# Surrogate-model predictions for possibly hypothetical materials (not calculations)

We ran ML-HSE06 hybrid DFT on Ca<sub>2</sub>MgZn<sub>3</sub>P<sub>6</sub> in Cc, monoclinic and found that its normal-incidence reflectance below the band gap is 0.262.
We ran ML-r2SCAN meta-GGA on RbNa2Ga2(BO3)3 in P4bm and found that its normal-incidence reflectance below the band gap is 0.0511.
We ran ML-HSE06 hybrid DFT on YH<sub>2</sub>Br in R-3m, rhombohedral and found that its normal-incidence reflectance below the band gap is 0.145.
When La<sub>17</sub>TmBi<sub>6</sub>O<sub>36</sub> in P1, triclinic is calculated with ML-HSE06 hybrid DFT, the normal-incidence reflectance below the band gap is 0.112.
We ran ML-HSE06 hybrid DFT on Co(NF<sub>4</sub>)<sub>2</sub> in C2/c, monoclinic and found that its normal-incidence reflectance below the band gap is 0.0312.
We ran ML-r2SCAN meta-GGA on SrS3Sn2 in Pmc21 and found that its normal-incidence reflectance below the band gap is 0.258.
We ran ML-r²SCAN and r²SCAN+rVV10 on Sr<sub>3</sub>BiP in Pnma, orthorhombic and found that its normal-incidence reflectance below the band gap is 0.229.
When Ba2GeOF6 in P1 is calculated with ML-r2SCAN meta-GGA, the normal-incidence reflectance below the band gap is 0.0495.
When Ga3BC3 in P63/mmc is calculated with ML-HSE06 hybrid DFT, the normal-incidence reflectance below the band gap is 0.188.
When C<sub>10</sub>H<sub>16</sub>MgBr<sub>2</sub>O<sub>4</sub>S<sub>4</sub> in C2/c, monoclinic is calculated with ML-r²SCAN and r²SCAN+rVV10, the normal-incidence reflectance below the band gap is 0.069.
We ran ML-r2SCAN meta-GGA on Li<sub>2</sub>VAsO<sub>6</sub> in P-1, triclinic and found that its normal-incidence reflectance below the band gap is 0.108.
We ran ML-HSE06 hybrid DFT on RbNaLi2V2Mo3O16 in P4mm and found that its normal-incidence reflectance below the band gap is 0.074.